Zr4InGaN2 (P-6m2) / ML-DFT-r2SCAN / single-crystal elastic constant C12: 74 GPa
Sr₆MnO₈ (Fm-3m, no. 225) / ML-r2SCAN+U / vibrational Helmholtz free energy at 1000 K: -283 meV per atom
SnBi4Te7 (Pmn21) / ML-r2SCAN shifted to the HSE06 gap / refractive index for 589 nm light polarised parallel to the c-axis: 5.9
Cd₂SbI (I-42d, no. 122) / ML-r2SCAN+rVV10 / magnetic moment per atom: 0.00 Bohr magnetons per atom
Pt₄Zn₂Ga (Immm, no. 71) / ML-DFT-r2SCAN / figure of merit ρλ along the optimal transport axis: 9 ×10⁻¹⁶ Ω m²
Cd₃Fe₂O₅Cl₂ (I4/mmm, no. 139), at 300 K / ML-r2SCAN+U+rVV10 / frequency at 90% cumulative lattice thermal conductivity: 293 cm⁻¹
Ba₃S₂ (R-3m, no. 166) / ML-r2SCAN+rVV10 / Ranganathan–Ostoja-Starzewski anisotropy index: 5
V₃GeN (Pnma, no. 62) / ML-r2SCAN+rVV10 / E-modulus: 249 GPa
CsRhS2 (R-3m), at 300 K / ML-r2SCAN+rVV10 / lattice contribution to the thermal conductivity: 9 W/(m K)
HfGeS₃ (Pnnm, no. 58) / ML-r2SCAN+rVV10 shifted to the HSE06 gap / limiting efficiency of a 0.5-micrometre-thick solar cell based on the direct absorption spectrum: 19 %
Swarts reagent (SbF₃) (Pm-3m, no. 221) / ML-DFT (LDA) / D_calc: 3.7 g/cm^3
Rb2(NH3)2O2 (C2/m) / ML-DFT-r2SCAN / zero-point energy: 190 meV per atom
C13H16O4S2 (P21) / ML-r2SCAN+rVV10 / electron effective mass for density of states calculations: 8 m₀
CsCa4Hg2TlP16 (P-3m1) / ML-r2SCAN+rVV10 / cohesive energy per atom: 3.4 eV per atom
Ni5Mn3 (R-3m) / ML-DFT-r2SCAN / volume dependence of the magnetic moment, ∂ln m/∂ln V: 0.6
ZnAg3Rh4 (I4/mmm) / ML-DFT-r2SCAN / minimum plasma frequency: 3.8 eV